Values estimated by a neural network for real and hypothetical materials (not simulated directly)

According to ML-DFT-r2SCAN, the La3Hg13 (100) surface (space group No. 38) has a work function of 3.74 eV.

At the ML-DFT-r2SCAN level, the (023) surface of V11Se8S8 (space group P-1) shows a work function of 5.18 eV.

According to ML-r²SCAN with HSE06 band edges, a sulfur-on-silicon antisite defect (S_Si) in Au2SiS3 (space group No. 36) (remark: further charges may be stable) has a transition level above valence band (0/-1) of 0.85 eV.

According to ML-DFT-r2SCAN, Cr in Ni at 800 K has a free energy of segregation to grain boundaries of -0.18 eV.

At the ML-r²SCAN+rVV10 level, melt-quenched amorphous silicon aluminum oxynitride (Al/(Si+Al) = 0.29, N/(N+O) = 0.8) (remark: a learned potential made the glass) shows a formation energy of -1.49 eV/atom.

According to ML-DFT-r2SCAN, BaCa6O(PO4)4 (space group No. 166) has a shear modulus of 48.3 GPa.

According to ML-DFT-r2SCAN, Ba3VFe4Pd5Pt9 (space group No. 47) has a plasma frequency of 2.78 eV.

According to ML-DFT-r2SCAN, InHS (space group No. 187) has a hole mass of 0.67 m_e.